Calculated results with some random noise added

{"compound": "TiO2", "space_group": "P42/mnm", "system": "N migration by the vacancy mechanism, rutile, on O's site, paired with a vacancy of O, charge +1", "method": "approximate r²SCAN", "remark": "The test that the top is a first-order saddle didn't settle", "migration barrier (in all three dimensions) [eV]": 1.05}
{"compound": "CaF2", "space_group": "Fm-3m", "system": "Co migration by the interstitial mechanism, fluorite-type, charge +1, unpaired electrons: 2", "method": "approximate r²SCAN", "migration barrier (in all three dimensions) [eV]": 2.47}
{"compound": "bixbyite yttrium oxide", "space_group": "Ia-3", "system": "indium–vacancy pair moving on the yttrium sublattice, triply negative", "method": "approximate HSE06", "migration barrier (in all three dimensions) [eV]": 2.84}
{"compound": "diamond-cubic carbon", "space_group": "Fd-3m", "system": "interstitial lanthanum diffusion, triply positive", "method": "approximate r²SCAN", "remark": "In r2SCAN, with 2 unpaired electrons, a form that isn't compact lies up to 1.6 eV below the one that the barrier counts from", "migration barrier (in all three dimensions) [eV]": 2.75}
{"compound": "α-quartz germanium dioxide", "space_group": "P3121", "system": "interstitial molybdenum diffusion, doubly positive, unpaired electrons: 2", "method": "approximate r²SCAN", "migration barrier (along [0 0 1]) [eV]": 1.45}
{"compound": "zinc-blende cadmium telluride", "space_group": "F-43m", "system": "interstitial aluminum diffusion, singly positive", "method": "approximate HSE06", "migration barrier (in all three dimensions) [eV]": 0.67}
{"compound": "wurtzite aluminum nitride", "space_group": "P63mc", "system": "interstitial tantalum diffusion, doubly positive, unpaired electrons: 1", "method": "approximate HSE06", "migration barrier (within the (0 0 1) plane) [eV]": 2.35}
{"compound": "polar orthorhombic hafnium oxide", "space_group": "Pca21", "system": "interstitial argon diffusion, net charge 0", "method": "approximate HSE06", "migration barrier (along [1 0 0]) [eV]": 1.37}
{"compound": "ZnS", "space_group": "F-43m", "system": "Sn migration by the vacancy mechanism, zinc-blende, on Zn's site, paired with a vacancy of Zn, charge 0", "method": "approximate r²SCAN", "migration barrier (in all three dimensions) [eV]": 1.5}
{"compound": "TiSi2", "space_group": "Fddd", "system": "Ni migration by the vacancy mechanism, C54, on Ti's site, paired with a vacancy of Ti", "method": "approximate r²SCAN", "migration barrier (along [1 1 0]) [eV]": 3.54}
{"compound": "WC-type tantalum nitride", "space_group": "P-6m2", "system": "manganese–vacancy pair moving on the tantalum sublattice", "method": "approximate r²SCAN", "migration barrier (within the (0 0 1) plane) [eV]": 3.41}
{"compound": "SiC", "space_group": "P63mc", "system": "As migration by the interstitial mechanism, 4H, charge +3", "method": "approximate r²SCAN", "migration barrier (within the (0 0 1) plane) [eV]": 2.38}
{"compound": "fcc aluminum", "space_group": "Fm-3m", "system": "indium–vacancy pair moving on the aluminum sublattice", "method": "approximate r²SCAN", "migration barrier (in all three dimensions) [eV]": 0.87}
{"compound": "HfZrO4", "space_group": "Pc", "system": "Pt migration by the interstitial mechanism, ordered ferroelectric, charge 0", "method": "approximate r²SCAN", "migration barrier (along [1 0 0]) [eV]": 0.76}
{"compound": "zinc-blende boron arsenide", "space_group": "F-43m", "system": "interstitial tin diffusion, net charge 0", "method": "approximate HSE06", "migration barrier (in all three dimensions) [eV]": 3.01}
{"compound": "tetragonal strontium titanate", "space_group": "I4/mcm", "system": "interstitial ruthenium diffusion, singly positive, unpaired electrons: 1", "method": "approximate r²SCAN", "remark": "The search reached its limit of time before it had tried every likely hop, so a lower path is likelier than usual; The lowest form's or the saddle's largest moves, in the smaller cell and then in HSE06, add up to over 0.8 Å, so HSE06's value is less sure", "migration barrier (in all three dimensions) [eV]": 2.19}
{"compound": "Al2O3", "space_group": "R-3c", "system": "Cu migration by the interstitial mechanism, corundum, charge +2, unpaired electrons: 1", "method": "approximate r²SCAN", "migration barrier (in all three dimensions) [eV]": 2.42}
{"compound": "rhombohedral lanthanum aluminate", "space_group": "R-3c", "system": "interstitial zirconium diffusion, doubly positive, unpaired electrons: 2", "method": "approximate r²SCAN", "remark": "In HSE06 the form with 0 unpaired electrons is 0.20 eV lower, and its own barrier is 2.22 eV", "migration barrier (in all three dimensions) [eV]": 1.66}
{"compound": "Rh", "space_group": "Fm-3m", "system": "W migration by the vacancy mechanism, fcc, on Rh's site, paired with a vacancy of Rh", "method": "approximate r²SCAN", "migration barrier (in all three dimensions) [eV]": 2.48}
{"compound": "wurtzite zinc oxide", "space_group": "P63mc", "system": "interstitial nickel diffusion, doubly positive, unpaired electrons: 2", "method": "approximate r²SCAN", "migration barrier (within the (0 0 1) plane) [eV]": 1.24}
{"compound": "SiGe", "space_group": "F-43m", "system": "Cr migration by the interstitial mechanism, ordered zinc-blende, charge +1, unpaired electrons: 5", "method": "approximate HSE06", "migration barrier (in all three dimensions) [eV]": 0.77}
{"compound": "zinc-blende ZnTe", "space_group": "F-43m", "system": "gallium–vacancy pair moving on the zinc sublattice, singly negative", "method": "approximate HSE06", "migration barrier (in all three dimensions) [eV]": 1.93}
{"compound": "GaAs", "space_group": "F-43m", "system": "Si migration by the interstitial mechanism, zinc-blende, charge +2", "method": "approximate r²SCAN", "migration barrier (in all three dimensions) [eV]": 1.13}
{"compound": "hexagonal lanthanum oxide", "space_group": "P-3m1", "system": "iron–vacancy pair moving on the lanthanum sublattice, triply negative, unpaired electrons: 5", "method": "approximate r²SCAN", "migration barrier (within the (0 0 1) plane) [eV]": 1.58}